Machine-learning estimates, not calculations

When Cu migration by the interstitial mechanism in Ge (space group Fd-3m) (diamond-cubic, charge +2) is calculated with surrogate DFT-HSE06, the migration barrier is 0.2 eV.
When Ti interstitial migration in yttrium oxyfluoride (YOF) (space group R-3m) (rhombohedral, 4+ charge state) is calculated with ML-DFT-r2SCAN, the migration barrier is 2.19 eV.
When As migration by the interstitial mechanism in LiTaO3 (space group R3c) (rhombohedral, charge -1) is calculated with ML-DFT-r2SCAN, the migration barrier is 0.74 eV.
We ran estimated DFT-r2SCAN on As interstitial migration in HZO (HfZrO$_4$) (space group Pc) (ordered ferroelectric, 3+ charge state) and found that its migration barrier is 1.84 eV.